Estimated by a model fitted to DFT

- θ-alumina, Sb(i) diffusion, 3+ charge state: estimated HSE06 migration barrier 1.35 eV